Learned estimates of DFT results for known or invented materials.

[ML-r2SCAN, quasi-harmonic to first order] Ba2Ca2BeGe2Pb2O13 (#25): r2SCAN-calculated average linear thermal expansivity at T = 300 K = 9.9 ×10⁻⁶ K⁻¹
[ML-r2SCAN, quasi-harmonic to first order] SiGa2O5 (#12): r2SCAN-calculated average linear thermal expansivity at T = 300 K = 4.6 ×10⁻⁶ K⁻¹
[ML-r2SCAN, quasi-harmonic to first order] Th3Sn2S2 (#166): r2SCAN-calculated average linear thermal expansivity at T = 300 K = 9.7 ×10⁻⁶ K⁻¹
[ML-r2SCAN, quasi-harmonic to first order] Zr16S7 (#217): r2SCAN-calculated average linear thermal expansivity at T = 300 K = 8.8 ×10⁻⁶ K⁻¹
[ML-r2SCAN+rVV10, quasi-harmonic to first order] Bi4As3Se (#6): r2SCAN-calculated average linear thermal expansivity at T = 300 K = 17.1 ×10⁻⁶ K⁻¹
[ML-r2SCAN] Sr10(PO4)6Se (#147): orientation-averaged linear expansion coefficient α(300 K) = 11.9 ×10⁻⁶ K⁻¹
[ML-r2SCAN, quasi-harmonic to first order] Lu2Zr5V6N10 (#194): r2SCAN-calculated average linear thermal expansivity at T = 300 K = 6.6 ×10⁻⁶ K⁻¹
[ML-r2SCAN] AuBe2AlSe4 (I-42m): orientation-averaged linear expansion coefficient α(300 K) = 8.8 ×10⁻⁶ K⁻¹
[ML-r2SCAN, quasi-harmonic to first order] Ti6Ge5 (#72): r2SCAN-calculated average linear thermal expansivity at T = 300 K = 10.1 ×10⁻⁶ K⁻¹
[ML-r2SCAN] C16H17ClN4OS (#2): orientation-averaged linear expansion coefficient α(300 K) = 22.1 ×10⁻⁶ K⁻¹
[ML-r2SCAN] Hf3Zn3N (#227): orientation-averaged linear expansion coefficient α(300 K) = 9.9 ×10⁻⁶ K⁻¹
[ML-r2SCAN] ordered Be3Sn5As6.5P4.5 (#139): orientation-averaged linear expansion coefficient α(300 K) = 7.1 ×10⁻⁶ K⁻¹
[ML-r2SCAN, quasi-harmonic to first order] Ag2Nb4O11 (#161): r2SCAN-calculated average linear thermal expansivity at T = 300 K = 7.9 ×10⁻⁶ K⁻¹
[ML-r2SCAN] ordered NaScSi0.6Ge0.4 (#129): orientation-averaged linear expansion coefficient α(300 K) = 20.1 ×10⁻⁶ K⁻¹
[ML-r2SCAN] La2Zn3Ge (Pmm2): orientation-averaged linear expansion coefficient α(300 K) = 12.8 ×10⁻⁶ K⁻¹
[ML-r2SCAN, quasi-harmonic to first order] Sc2TiSi3 (#63): r2SCAN-calculated average linear thermal expansivity at T = 300 K = 9.2 ×10⁻⁶ K⁻¹